Estimates only: a machine-learned model predicted what each named method would give, and no value below is a calculation or measurement. Some random noise has been added.

The estimated HSE06 data give the pair binding strength (energy by which the neutral pair lies below its separate neutral constituents) for the 1NN complex of Ag at an interstitial site with substitutional In in silicon as 1.8 eV.
For the 1NN complex of one Pt atom in an interstitial position with Ru on a host lattice site in silicon, the estimated HSE06 neutral-state binding energy is 1.3 eV.
When a complex of one Cd atom in place of a host Si atom and an interstitial Zr atom at nearest-neighbour separation in silicon is treated with estimated HSE06, the pair binding energy (energy of the isolated neutral defects minus that of the neutral pair) is 1.8 eV.
Within the estimated HSE06 approximation, the stepwise interstitial binding energy for a complex of one vacancy and two Mg on adjoining lattice sites in silicon with one Ag atom in an interstitial position attached (remark: all defects neutral) takes the value 2.79 eV.
The entry for a single Ta interstitial and Zn at an interstitial site on neighbouring sites in Ge (Fd-3m) records the estimated HSE06 pair stabilization energy (energy saved by combining two neutral defects into a neutral complex) as 1.0 eV.
The predicted neutral complex binding energy for Sb substituting for Si with Be on a host lattice site as its nearest neighbour in Si (Fd-3m), using estimated HSE06, is 2.04 eV.
